Machine-learning estimates for materials that may not exist (not simulated directly).

Crystal  Space group  Case  Functional  Work function [eV]
Ho₄V₈ZnSn₃  I422, no. 97  (1 1 2) surface plane  ML-r2SCAN  3.57
Sc₃Zn  Pm3̄n, no. 223  (2 1 1) surface plane  ML-r2SCAN  3.32
Mg₅Ag₃  I4/mcm, no. 140  (1 1 2) surface plane  ML-r2SCAN  3.73
CaPd₆Bi  P6̄m2, no. 187  (0001) surface plane  ML-r2SCAN  4.04
Sc₄Ag₃Ga  P4/mmm, no. 123  (1 1 3) surface plane  ML-r2SCAN  3.58
LaGa₃  Pm3̄m, no. 221  (2 2 1) surface plane  ML-r2SCAN  3.39
SnV₄Se₈  C2/m, no. 12  (2 0 1̄) surface plane  ML-r2SCAN  4.86
Zr₃Ag₄Ga₂  P2/m, no. 10  (0 0 1) surface plane  ML-r²SCAN+rVV10  4.26
As₂SePt₅  P4/mmm, no. 123  (1 1 3) surface plane  ML-r2SCAN  5.02
Hf₅Zr₅Be₄P₂  R3̄m, no. 166  (112̄0) surface plane  ML-r2SCAN  3.57
Ta2SiTc7Mo10  P-3m1  (10-14) surface  ML-r2SCAN  4.26
Gd₂RuCd  P4/mmm, no. 123  (0 0 1) surface plane  ML-r2SCAN  3.45